| Formula | Symmetry | System | Theory | Remark | Result |
|---|---|---|---|---|---|
| Hf$_{27}$As$_{16}$ | Immm, #71 | - | ML-DFT (r2SCAN) | - | formation energy with SOC -0.9 eV per atom |
| ScPdAs | P-62m | - | ML-DFT (r2SCAN) | - | single-crystal elastic constant C33 209 GPa |
| ZnCoO$_2$ | R-3m, #166 | - | ML-r2SCAN+U shifted to the HSE06 gap | - | ordinary refractive index at 589 nm 2.2 |
| Sn21BiSeF57 | P4/mcc | (101) surface, from the bulk band edges | ML-r2SCAN+rVV10 | - | CBM depth below vacuum 3.2 eV |
| Be$_{22}$Al$_2$Zn$_5$Te$_4$S$_{24}$ | I-4, #82 | - | ML-r2SCAN+rVV10 | - | hole effective mass in the ab plane 1.6 mₑ |
| SbPS | P2$_1$3, #198 | - | ML-DFT (r2SCAN) | - | Debye temperature (Θ$_D$) 212 K |
| VZn$_4$B$_2$MoAu$_2$ | P2/m, #10 | - | ML-DFT (r2SCAN) | - | ε″ (interband, 5 eV) 9 |
| RbBeScO3 | P21/m | at 300 K | ML-r2SCAN+U+rVV10 | - | phonon frequency below which 90% of the heat is carried 331 cm^-1 |
| In$_2$NiF$_6$ | P4$_2$/mnm, #136 | - | ML-r2SCAN+U | - | normalized volume derivative of the magnetic moment, (V/M)(dM/dV) 0.0 |
| HoNi2B2C | I4/mmm | - | ML-DFT (r2SCAN) | - | single-crystal elastic constant C11 298 GPa |
| Mg2Cu2Zn | Immm | - | ML-DFT (r2SCAN) | - | Fermi velocity v$_F$ (rms) 10 ×10⁵ m/s |
| Ti$_2$Co$_3$Al | C2/m, #12 | - | ML-DFT (r2SCAN) | probably metallic, and in good metals electrons carry most of the heat | amorphous limit of the lattice thermal conductivity 1.4 W m-1 K-1 |
| Sr36Ca9La9Al2In4 | P4/mmm | - | ML-DFT (r2SCAN) | - | cohesive energy E$_c$ 2.3 eV per atom |
| K$_2$MnNb$_6$Cl$_{18}$ | R-3, #148 | - | ML-r2SCAN+U | - | spacing between the uppermost valence band and the next one of like spin 0.33 eV |
| LiMg$_7$Ge$_{17}$P$_3$ | Pmn2$_1$, #31 | - | ML-DFT (r2SCAN) | - | ionic part of the relative permittivity 3.4 |
| V2Mg2SeSO5 | P1 | - | ML-r2SCAN + SOC | - | valence-band spin splitting 1.4 meV |
| SrFeO$_2$Cl | C2/m, #12 | - | ML-r2SCAN+U shifted to the HSE06 gap | - | absorption coefficient at 589 nm from direct transitions 0 per μm |
| AgCu$_2$PbCl$_6$ | R-3, #148 | - | ML-r2SCAN+rVV10 | - | P(E$_F$) -85 % |
| KBe$_5$Al$_4$B$_{11}$O$_{28}$ | P2, #3 | - | ML-r2SCAN shifted to the HSE06 gap | - | threshold energy for direct absorption of 10 per micrometer 9.2 eV |
| K$_2$TiF$_5$ | Pnma, #62 | neutral $\mathrm{Vac_{F}}$, F-rich | ML-r2SCAN+U | - | change in net magnetisation 1.0 Bohr magnetons |
| Ni$_2$Pd$_3$Ag | P4/mmm, #123 | - | ML-DFT (r2SCAN) | - | magnetic moment 0.42 μB/atom |
| ScMgO(AsO$_4$) | P-1, #2 | - | ML-DFT (r2SCAN) | - | universal anisotropy 0.8 |
| TiMnCoGe | F-43m, #216 | - | ML-DFT (r2SCAN) | - | largest thin-film piezoelectric coefficient e$_{31}$,f 0.7 C/m² |
| Ba$_3$Ag$_2$Ga$_4$ | C2/m, #12 | - | ML-DFT (r2SCAN) | - | ω$_p$,max 3.4 eV |